Estimated by a model fitted to DFT

orthorhombic As₂SO₆(001)/monoclinic Ta₂O₅(100) stack by ML-predicted r2SCAN+rVV10 -> work of separation 0.7 J/m²